amorphous Sn36Mg26In25W13 oxide / ML-r2SCAN+rVV10 (remark: a learned potential made the glass) / E_form -2.09 eV/atom
melt-quenched amorphous arsenic-antimony-selenium (50 at.% As, 18 at.% Sb and 32 at.% Se) / ML-r2SCAN+rVV10 (remark: a learned potential made the glass) / E_form 0.02 eV/atom
amorphous Nb70Bi30 oxide / ML-r2SCAN+rVV10 (remark: a learned potential made the glass) / E_form -2.51 eV/atom
melt-quenched amorphous silver-germanium-sulfur (26 at.% Ag, 28 at.% Ge and 46 at.% S) / ML-r2SCAN+rVV10 (remark: a learned potential made the glass) / E_form -0.16 eV/atom